Surrogate-model predictions.

orthorhombic VTi6Sb (Cmmm) by ML-r2SCAN meta-GGA → lowest unscreened intraband plasma energy over electric-field directions 1.78 eV
rhombohedral SnIn4O8 (R3m) by ML-HSEsol → cell volume per atom 13.5 Å³ per atom
tetragonal Be18Ni2TiScSi4 (I4/mcm) by ML-r2SCAN meta-GGA → D(E_F) 0.209 per eV per atom
orthorhombic CrInS3 (Cmc21) by ML-r²SCAN+rVV10 and PBEsol+U → I_IR of the strongest band 452 km/mol
monoclinic RhLiS4 (P21/c) by ML-r2SCAN meta-GGA → magnetic moment 0.000 μB per atom
rhombohedral Pd2Ni3Ga3Al5Ca (R-3m) by ML-r2SCAN meta-GGA → ratio of bulk modulus to shear modulus 1.90
monoclinic WMg3O6 (P21/c) by ML-r²SCAN shifted to the HSE06 gap → predicted optical absorption onset relative to E_g 0.167 eV
rhombohedral TlPd4As2 (R-3m) by ML-r2SCAN meta-GGA → Young's modulus 56 GPa